Task: estimate the ML-r²SCAN+rVV10 with HSE06 band edges result for Pca21 ZrO2(100) on Pnma Ca2Si(001).
Answer: band offset VBM(ZrO2) − VBM(Ca2Si) -4.67 eV

Q: What does ML-r²SCAN+rVV10 with HSE06 band edges give for hexagonal AlN (11-20)/tetragonal CuGaS2 (101), lattice match 2?
A: The band offset VBM(AlN) − VBM(CuGaS2) is -1.53 eV.

Task: estimate the ML-r²SCAN+rVV10 with HSE06 band edges result for tetragonal CuInS2 (101)/orthorhombic SrSi6N8 (110).
Answer: band offset VBM(CuInS2) − VBM(SrSi6N8) 1.13 eV

Task: estimate the ML-r²SCAN+rVV10 with HSE06 band edges result for cubic MgS (100)/orthorhombic SrCaSi (100).
Answer: band offset VBM(MgS) − VBM(SrCaSi) -2.86 eV

Q: What does ML-r²SCAN+rVV10 with HSE06 band edges give for orthorhombic HfGeTe4 (010)/tetragonal Li2CN2 (213), lattice match 2?
A: The band offset VBM(HfGeTe4) − VBM(Li2CN2) is 1.12 eV.

Task: estimate the ML-r²SCAN+rVV10 with HSE06 band edges result for cubic RbF (100)/orthorhombic BaNb2O6 (001), lattice match 2.
Answer: band offset VBM(RbF) − VBM(BaNb2O6) -1.60 eV

Q: What does ML-r²SCAN+rVV10 with HSE06 band edges give for cubic ZnS (111)A/cubic BAs (111)A, lattice match 2?
A: The band offset VBM(ZnS) − VBM(BAs) is -1.90 eV.

Q: What does ML-r²SCAN+rVV10 with HSE06 band edges give for cubic CaF2 (111)/cubic RbAu (110)?
A: The band offset VBM(CaF2) − VBM(RbAu) is -6.14 eV.

Task: estimate the ML-r²SCAN+rVV10 with HSE06 band edges result for hexagonal ZnO (0001)A/TiO2 (110) (P42/mnm).
Answer: band offset VBM(ZnO) − VBM(TiO2) 0.31 eV

Task: estimate the ML-r²SCAN+rVV10 with HSE06 band edges result for F-43m BP(110) on Pca21 ZrO2(210).
Answer: band offset VBM(BP) − VBM(ZrO2) 3.33 eV

Task: estimate the ML-r²SCAN+rVV10 with HSE06 band edges result for α-Li2O (111)/hexagonal K3As (0001).
Answer: band offset VBM(Li2O) − VBM(K3As) -2.68 eV

Task: estimate the ML-r²SCAN+rVV10 with HSE06 band edges result for cubic antiperovskite Sr3BiN (110)/cubic Si (111).
Answer: band offset VBM(Sr3BiN) − VBM(Si) 0.44 eV